# Estimates from a network trained on simulations for possibly hypothetical materials (not simulated directly)

With ML-hybrid DFT (HSE06), we obtain for K2Mg2UO6 (potassium magnesium uranium oxide) (C2/m, #12) an estimated band gap of 4.18 eV.
With ML-DFT (r2SCAN), we obtain for amorphous Fe46B21Co20Ni13 (remark: a learned potential made the glass) a density of 7.74 g/cm³.